Surrogate-model predictions

ML-r²SCAN+rVV10 gives orthorhombic BaCl₂(001) grown on orthorhombic TlAgTe(100) a work per unit area to separate the interface into two free surfaces of 0.52 J m⁻². ML-r²SCAN+rVV10 predicts that orthorhombic Pt₂Ge₃(100) grown on hexagonal Y₅Ge₃(10-10) has a work per unit area to separate the interface into two free surfaces of 3.3 J m⁻². ML-r²SCAN+rVV10 predicts that Fd-3m HfW2(110) on I4/m Hf5Te4(100) has a work per unit area to separate the interface into two free surfaces of 2.23 J m⁻². ML-r²SCAN+rVV10 gives Pm-3m YbIn(100) on Pnma IrGe(011) a work per unit area to separate the interface into two free surfaces of 2.8 J m⁻². ML-r²SCAN+rVV10 predicts that cubic Laves phase YNi₂(100) grown on orthorhombic TlAgTe(100) (remark: this method failed a lab check: work of separation) has a work per unit area to separate the interface into two free surfaces of 1.87 J m⁻². ML-r²SCAN+rVV10 predicts that R-3c Al2O3(0001) on P63/mmc SrIn2P2(0001) has a work per unit area to separate the interface into two free surfaces of 1.02 J m⁻². ML-r²SCAN+rVV10 gives orthorhombic V₂B₃(111) grown on cubic NiMnSb(111) a work per unit area to separate the interface into two free surfaces of 3.66 J m⁻². ML-r²SCAN+rVV10 predicts that MAX-phase Ti₂GaN(0001) grown on orthorhombic Fe₃Al₂Si₄(001) has a work per unit area to separate the interface into two free surfaces of 4.22 J m⁻². ML-r²SCAN+rVV10 predicts that cubic HfN(100) grown on cubic LaSn₃(100) has a work per unit area to separate the interface into two free surfaces of 1.66 J m⁻². ML-r²SCAN+rVV10 predicts that CaF2-type NiSi₂(111) grown on trigonal Ti₂O(0001) has a work per unit area to separate the interface into two free surfaces of 4.03 J m⁻². ML-r²SCAN+rVV10 gives rhombohedral NdAlO₃(10-14) grown on cubic CdSe(110) a work per unit area to separate the interface into two free surfaces of 0.68 J m⁻². ML-r²SCAN+rVV10 predicts that cubic PtSn₂(111) grown on cubic Mg₂Ge(111) (remark: this method failed a lab check: work of separation) has a work per unit area to separate the interface into two free surfaces of 1.51 J m⁻². ML-r²SCAN+rVV10 gives monoclinic ScAl₃N₄(010) [wurtzite (11-20)] grown on orthorhombic AlGaN₂(100) [wurtzite (11-20)] a work per unit area to separate the interface into two free surfaces of 4.84 J m⁻². ML-r²SCAN+rVV10 predicts that tetragonal TeO₂(110) grown on ε-GaSe(0001) has a work per unit area to separate the interface into two free surfaces of 0.24 J m⁻². ML-r²SCAN+rVV10 predicts that tetragonal YSi₂(101) grown on tetragonal MoO₂(100) has a work per unit area to separate the interface into two free surfaces of 2.2 J m⁻². ML-r²SCAN+rVV10 predicts that cementite-type Cr₃C(011) grown on orthorhombic perovskite NdRhO₃(100) (remark: this method failed a lab check: work of separation) has a work per unit area to separate the interface into two free surfaces of 4.34 J m⁻². ML-r²SCAN+rVV10 predicts that rhombohedral Sb(0001) grown on cubic ZnTe(110) (remark: this method failed a lab check: work of separation) has a work per unit area to separate the interface into two free surfaces of 0.2 J m⁻². ML-r²SCAN+rVV10 gives the Al₂SiO₅(001) (andalusite structure)–La(001) interface (remark: this method failed a lab check: a work of adhesion's change between two substrates) a reversible work per unit area to separate the interface into two free surfaces of 1.84 J m⁻². ML-r²SCAN+rVV10 predicts that cubic TiIr₃(111) grown on orthorhombic LaGaO₃(110) (remark: this method failed a lab check: work of separation) has a work per unit area to separate the interface into two free surfaces of 1.9 J m⁻². ML-r²SCAN+rVV10 predicts that tetragonal V₃B₂(201) grown on hexagonal Zr(10-11) has a work per unit area to separate the interface into two free surfaces of 4.44 J m⁻². ML-r²SCAN+rVV10 gives Fd-3m ZnAl2S4(100) on P43212 Y2Ge2O7(001) a work per unit area to separate the interface into two free surfaces of 1.62 J m⁻². ML-r²SCAN+rVV10 gives R-3c LaCuO3(01-12) on Pm-3m HoHg(100) a work per unit area to separate the interface into two free surfaces of 6.75 J m⁻². ML-r²SCAN+rVV10 gives I-4 Ni3P(110) on I4/mmm WSi2(101) a work per unit area to separate the interface into two free surfaces of 3.2 J m⁻². ML-r²SCAN+rVV10 gives the KBr(110) (rock salt structure)–Sr(001) interface (remark: this method failed a lab check: a work of adhesion's change between two substrates) a reversible work per unit area to separate the interface into two free surfaces of 0.29 J m⁻². ML-r²SCAN+rVV10 gives tetragonal HfH₂(101) grown on tetragonal TeO₂(101) (remark: this method failed a lab check: work of separation) a work per unit area to separate the interface into two free surfaces of 2.05 J m⁻². ML-r²SCAN+rVV10 gives cubic Nb₃Sn(110) grown on monoclinic SrNb₂O₆(010) (remark: this method failed a lab check: work of separation) a work per unit area to separate the interface into two free surfaces of 2.16 J m⁻². ML-r²SCAN+rVV10 gives post-perovskite CaPtO₃(011) grown on cubic LuNiSb(100) a work per unit area to separate the interface into two free surfaces of 2.8 J m⁻². ML-r²SCAN+rVV10 gives InSe(0001) (P-6m2) grown on cubic RuSi(110) a work per unit area to separate the interface into two free surfaces of 0.45 J m⁻². ML-r²SCAN+rVV10 predicts that hexagonal Ti₂InN(0001) grown on cubic MgAg(111) has a work per unit area to separate the interface into two free surfaces of 3 J m⁻². ML-r²SCAN+rVV10 gives Fm-3m ZrN(100) on I4/m Ti4O5(001) a work per unit area to separate the interface into two free surfaces of 2.14 J m⁻². ML-r²SCAN+rVV10 predicts that Al(001) on IrO2(110) (rutile structure) (remark: this method has passed no lab check, and failed one on pairs that react) has a reversible work per unit area to separate the interface into two free surfaces of 3.86 J m⁻². ML-r²SCAN+rVV10 predicts that the YB-terminated YB₂(11−21) (aluminium diboride structure)–Bi(0001) interface (remark: this method has passed no lab check, and failed one on pairs that react) has a reversible work per unit area to separate the interface into two free surfaces of 0.98 J m⁻².